ML-r2SCAN predicts that InGa₇Nb₈O₃₂ (Cm, no. 8) (at T = 300 K) has a heat capacity weighted anharmonic linewidth percent of frequency of 2.4.